Surrogate-model predictions

{"compound": "Pb(001) on a ZnF2(110) substrate", "method": "ML-r²SCAN+rVV10", "remark": "this method failed a lab check: a work of adhesion's change between two substrates", "work of separation W_sep [J/m^2]": 0.44}
{"compound": "Cmcm ScSi(010)/P4_2/mnm ZnF2(100) interface", "method": "ML-r²SCAN+rVV10", "remark": "this method failed a lab check: work of separation", "work of separation W_sep [J/m^2]": 1.44}
{"compound": "Ba(110) on a Ta-terminated ε-TaN-structured TaN(0001) substrate", "method": "ML-r²SCAN+rVV10", "remark": "this method has passed no lab check, and failed one on pairs that react", "work of separation W_sep [J/m^2]": 2.62}
{"compound": "P42/mnm SnO2(101) on Pnna SnWO4(010)", "method": "ML-r²SCAN+rVV10", "work of separation W_sep [J/m^2]": 1}
{"compound": "Cu(111) on SnO(001) (litharge structure)", "method": "ML-r²SCAN+rVV10", "remark": "this method failed a lab check: a work of adhesion's change between two substrates", "work of separation W_sep [J/m^2]": 1.31}
{"compound": "Fm-3m LiF(100)/Fd-3m Si(111) interface", "method": "ML-r²SCAN+rVV10", "work of separation W_sep [J/m^2]": 0.47}
{"compound": "C2/m Ni3Sn4(001)/Fm-3m PbTe(100) interface", "method": "ML-r²SCAN+rVV10", "remark": "this method failed a lab check: work of separation", "work of separation W_sep [J/m^2]": 0.87}
{"compound": "P6_3/mmc Tb(10-10)/Pm-3n Nb3Au(100) interface", "method": "ML-r²SCAN+rVV10", "work of separation W_sep [J/m^2]": 3.28}
{"compound": "Pb(111) on a MoC(10−10) substrate", "method": "ML-r²SCAN+rVV10", "remark": "this method has passed no lab check, and failed one on pairs that react", "work of separation W_sep [J/m^2]": 1.61}
{"compound": "P-3m1 Sc2C(0001) on P63/mmc WS2(0001)", "method": "ML-r²SCAN+rVV10", "remark": "this method failed a lab check: work of separation", "work of separation W_sep [J/m^2]": 2.6}
{"compound": "Fm-3m ThGe(100) on P42/mnm MoO2(001)", "method": "ML-r²SCAN+rVV10", "work of separation W_sep [J/m^2]": 1.97}
{"compound": "F-43m ScPtSb(100)/F-43m SiC(100) interface", "method": "ML-r²SCAN+rVV10", "work of separation W_sep [J/m^2]": 3.65}